Estimates, from a fitted model

For each compound: ML-estimated Debye temperature [K]; ML-estimated bulk modulus [gigapascals]; ML-estimated volume per atom [Å³ per atom]
SrGa0.63Rh0.37As is 250, 55, 24.6
GdCu4Ge8 is 321, 97, 16.76
ZrCo2SiC is 504, 201, 12.07
BaCaSn is 201, 28.6, 37.8
BaNi2Sb2 is 207, 56, 22.6
Lu0.74B0.26VO4 is 410, 137, 12.35
PdSnN is 298, 124, 15.26
YOs4Sb12 is 273, 110, 23.3
TlO2 is 264, 146, 13.23
Yb3PrN4 is 368, 156, 14.56
Ni0.12Au0.88 is 174, 172, 16.22
Cs2Sn2Te3 is 111, 12.7, 44.6
Ni3I2 is 181, 40.1, 20.8
Ta0.95Ti0.05 is 259, 198, 18.06
ScOsIn is 282, 135, 18.59
Li(NiSe)2 is 236, 56, 16.53
Ca3Yb6Tl3P4Ir4 is 196, 82, 21.9
Li0.88Nb3O0.2N3.8 is 545, 260, 10.24
RbV(HPO3)2 is 379, 43.5, 13.18
TaMgPt is 250, 170, 17.01
Zr2Cd6Ge3O16 is 370, 129, 12.88
BaCo2 is 169, 55, 20.5
K3Fe13Hf6Se27 is 188, 35.0, 23.4
CeGaRh is 206, 96, 19.84